Formula, Space group, Functional, Highest polar LO phonon frequency [1/cm]
In2MoO6, #136, ML-DFT-r2SCAN, 770